{"formula": "Gd₃ScBiH₃O₁₀", "sg": "R3", "xc": "ML-HSE06", "estimated band gap [eV]": 4.31}
{"formula": "ZrTaN₃", "sg": "P-4m2", "xc": "ML-r²SCAN", "shear modulus [GPa]": 115}
{"formula": "HfTi₅C₆(010) surface", "sg": "C2/m", "xc": "ML-r²SCAN", "work function [eV]": 3.93}
{"formula": "CaNiCo₂O₆", "sg": "Cm", "xc": "ML-r²SCAN", "shear modulus [GPa]": 63}
{"formula": "ErGa₃ contact on α-Ga₂O₃(0001)", "xc": "ML-r²SCAN with HSE06 band edges", "remark": "this method failed a lab check; 4f levels left out", "electron barrier [eV]": 0.16}
{"formula": "SrGa2P2", "sg": "P2/m", "xc": "ML-r²SCAN", "shear modulus [GPa]": 45.6}
{"formula": "Bi₂Te₃(0001) on 6H SiC(0001)B", "xc": "ML-r²SCAN+rVV10 with HSE06 band edges", "valence offset (film less substrate) [eV]": 0.29}
{"formula": "amorphous MgO-ZnO-P₂O₅ (48 mol% ZnO and 2 mol% P₂O₅, balance MgO)", "xc": "ML-r²SCAN+rVV10", "remark": "a learned potential made the glass", "Young's modulus [GPa]": 104}
{"formula": "amorphous SiO₂-B₂O₃-TiO₂-Al₂O₃ (13.6 mol% TiO₂, 7.9 mol% B₂O₃ and 5.1 mol% Al₂O₃, balance SiO₂)", "xc": "ML-r²SCAN+rVV10", "remark": "a learned potential made the glass", "formation energy [eV/atom]": -2.95}
{"formula": "La₂CoRuO₆", "sg": "P2₁/c", "xc": "ML-r²SCAN+U", "hole mass [m_e]": 4.2}
{"formula": "Sc₆Pd₇Al₁₆", "sg": "Fm-3m", "xc": "ML-r²SCAN+rVV10", "bulk modulus [GPa]": 123}
{"formula": "Al2SnGeF14", "sg": "P-3m1", "xc": "ML-r²SCAN", "remark": "without LO-TO splitting", "highest zone-center phonon frequency [cm⁻¹]": 780}
{"formula": "K₅Ta₂Nb₃O₁₀F₁₀", "sg": "Pc", "xc": "ML-r²SCAN", "static dielectric constant": 29.3}
{"formula": "KIn₂Zn₄(001) surface", "sg": "I4/mmm", "xc": "ML-r²SCAN", "work function [eV]": 2.26}
{"formula": "amorphous Ti₀.₅₁Si₀.₄₂Sr₀.₀₇OxNy (N/(N+O) = 0.08)", "xc": "ML-r²SCAN", "remark": "a learned potential made the glass", "formation energy [eV/atom]": -2.83}
{"formula": "Bi₂O₂S", "sg": "P-3m1", "case": "neutral sulfur vacancy, S-rich limit", "xc": "ML-r²SCAN", "formation energy [eV]": 2.43}
{"formula": "Ca2ScPO6", "sg": "Pc", "xc": "ML-HSE06", "electronic permittivity": 3.46}
{"formula": "AgAlSbS₄", "sg": "Imma", "xc": "ML-r²SCAN", "bulk modulus [GPa]": 73}
{"formula": "Y₇In₄Ge₄Pd₂Pb₂", "sg": "Pbam", "xc": "ML-r²SCAN+rVV10", "formation energy [eV per atom]": -0.82}
{"formula": "a-ZrS₂ gate dielectric on Ge", "xc": "ML-r²SCAN with hybrid band edges", "remark": "a learned potential made the glass; this method failed a lab check", "electron barrier [eV]": 1.25}
{"formula": "GePd3Se4O12", "sg": "P63/mmc", "case": "at 300 K", "xc": "ML-r²SCAN", "isotopically pure lattice thermal conductivity [W/(m K)]": 4.2}
{"formula": "YRh5 on 6H-SiC(000-1)", "xc": "ML-r²SCAN with HSE06 band edges", "remark": "this method failed a lab check", "electron barrier [eV]": 0.92}
{"formula": "amorphous Ge₂₀S₂₄Se₄₆Te₁₀", "xc": "ML-r²SCAN+rVV10", "remark": "a learned potential made the glass", "density [g/cm³]": 3.88}
{"formula": "BeGa₂Se₄", "sg": "I-4", "xc": "ML-r²SCAN", "electronic permittivity": 6.71}